Predictions of a model fitted to DFT for materials that may not exist (not first-principles results).

crystal, functional, remark, conduction band offset (second layer relative to the first layer) [eV]
interface of Zn0.125Cd0.875S0.125Se0.875 with In0.3125Al0.0625Ga0.625As0.8125P0.1875 grown on InP(001), ML-HSE06 + spin-orbit coupling, this method failed a lab check, 0.19
interface of CdxMg1−xS (x = 0.4375) with In0.6875Al0.3125As0.875Sb0.125 grown on MgS0.75Te0.25(001), ML-HSE06 + spin-orbit coupling, this method failed a lab check, -0.30
Hg0.3125Zn0.6875S0.3125Se0.6875/GaAs0.5625P0.4375 on Ge(110), ML-HSE06 + spin-orbit coupling, this method failed a lab check, 0.64
Al0.375Ga0.625N/In0.5Al0.5P on GaAs0.125P0.875(001), ML-HSE06 + spin-orbit coupling, this method failed a lab check, -0.36
In0.625Al0.1875Ga0.1875P/In0.25Ga0.75P on GaAs(001), ML-HSE06 + spin-orbit coupling, this method failed a lab check, 0.05
Ge0.875Sn0.125/Ge0.90625Sn0.09375 on In0.0625Al0.9375As(110), ML-HSE06 + spin-orbit coupling, this method failed a lab check, 0.02
interface of InxAl1−xP (x = 0.6875) with AlxGa1−xAs (x = 0.5625) grown on GaAs(001), ML-HSE06 + spin-orbit coupling, this method failed a lab check, 0.09
interface of AlxGa1−xN (x = 0.9375) with Mg0.0625Cd0.1875Zn0.75O grown on ZnO(0001), ML-HSE06 + spin-orbit coupling, this method failed a lab check, -1.58